Wherever a method is named below, the value is a machine-learned estimate of what it would give, not a calculation or measurement. Some random noise has been added.

In the case of a single Au interstitial added to a cluster of one Ge substituted next to a vacancy in elemental silicon (remark: all defects neutral), the incremental interstitial binding energy from estimated HSE06 hybrid DFT is 6.0 eV.
Density functional theory with estimated r2SCAN meta-GGA puts the segregation energy per dopant atom for an interstitial O atom at the SiGe (100) face beneath a layer of Ir$_{2}$Si (Co2Si type) (remark: an idealized interface) at about -0.9 eV.
[estimated r2SCAN meta-GGA] The segregation energy (minimum dopant energy over interface sites minus its energy within the semiconductor) for Zn at a site normally held by Si at the interface that Si (100) forms with amorphous Al$_{0.6}$Si$_{0.4}$O$_{1.7}$ (remark: an idealized interface; a learned potential made the glass) is -0.4 eV.
Checked the estimated HSE06 hybrid DFT E_bind (neutral pair from neutral constituents, positive means attraction) for the complex formed by zinc-site bismuth and zinc-site cobalt in zincblende ZnS and got about 1.93 eV.
Property: association energy (> 0 is attractive) for neutral defects; system: Na on Si's site next to interstitial Fe in diamond cubic Si (Fd-3m); estimated HSE06 hybrid DFT value: 2.2 eV.
Next is an interstitial Na atom in the interfacial region of Tl (hcp)/SiGe (110) (remark: an idealized interface), where estimated r2SCAN meta-GGA puts the best-site segregation energy (interface minus semiconductor interior) at -1.43 eV.
Estimated r2SCAN meta-GGA interface segregation energy (referenced to the dopant inside the semiconductor, negative if the best interface site attracts it) for an interstitial Li atom in the interfacial region of Zn (hcp)/Si (100) (remark: an idealized interface): about -0.83 eV.
We consider O at an interstitial site at the junction of LaC$_{2}$ and Si (100) (remark: an idealized interface), for which the estimated r2SCAN meta-GGA interface segregation energy (lowest-energy interface site minus semiconductor bulk site) is -1.6 eV.
Next is Pd (001) on TiO$_{2}$ (110) (rutile type) with 10.5 atoms of C per square nanometre between them (remark: this method failed a lab check: a work of adhesion's change between two substrates), where estimated r2SCAN+rVV10 puts the relaxed separation work at about 0.8 J/m².
The E_bind (positive means attraction) for neutral defects that estimated HSE06 hybrid DFT assigns to the Y_Si-Cr_i complex in diamond cubic Si is 2.28 eV.
For Mg$_{\mathrm{Zn}}$–N$_{\mathrm{i}}$ in cubic zinc(II) sulfide, the pairing energy (isolated defects minus complex) for neutral defects expected from estimated HSE06 hybrid DFT is 1.1 eV.
